# Properties predicted by machine learning for possibly hypothetical materials (not first-principles results)

We ran ML-r²SCAN on amorphous Y77P12W11 (remark: a learned potential made the glass) and found that its mass density is 5.43 g/cc. We ran ML-r2SCAN with HSE06 band edges on Se on P's site in CdP2 in I4122 (in the growth that favours it most) (remark: further charges may be stable) and found that its formation energy for EF in the middle of the band gap is 1.15 eV. We ran ML-r²SCAN on GaTi6N in R-3, rhombohedral and found that its ωp is 2.01 eV. We ran ML-r²SCAN on the HfO2–MoNi interface (remark: a learned potential made the glass) and found that its unrelaxed interfacial separation energy per unit area is 2.37 J/m². We ran ML-r2SCAN+rVV10 on the TiC(100)–MoS2 monolayer interface and found that its unrelaxed separation energy per unit area is 0.47 J/m². We ran ML-r2SCAN+rVV10 with HSE06 band edges on CuZn(110) on a TiO2(100) (rutile structure) substrate and found that its φBn is 0.29 eV. We ran ML-r2SCAN with HSE06's shift on amorphous ZrGeTe (atomic ratio Zr:Ge:Te = 35:37:28) (remark: a learned potential made the glass; this method failed a lab check) and found that its estimated Tauc optical gap is 1.61 eV. We ran ML-r²SCAN on NiCoZnAl18Ge4 in P42nm, tetragonal and found that its E_form is -0.06 eV atom⁻¹. When amorphous TiZrWBa (atomic ratio Ti:Zr:W:Ba = 46:25:17:12) is calculated with ML-r²SCAN (remark: a learned potential made the glass), the formation energy per atom (E_form) is 0.24 eV atom⁻¹. We ran ML-r²SCAN on Ga16Ir7Sc6 in Fm-3m, cubic and found that its E_form is -0.70 eV atom⁻¹. We ran an ML model of a dielectric-dependent hybrid+SOC on the interface of LaInO3 with PbSnO3, (001) orientation, at the in-plane lattice constant of BaZr0.5Sn0.5O3 (remark: this method failed a lab check) and found that its VBO (LaInO3 relative to PbSnO3) is -0.39 eV. We ran an ML model of the study of a defect (r2SCAN, against HSE06's band edges) on an oxygen monovacancy (VO) in WSrO3 in Pnma, orthorhombic (remark: further charges may be stable) and found that its E_form (mid-gap Fermi level, growth conditions favoring the defect) is 1.93 eV.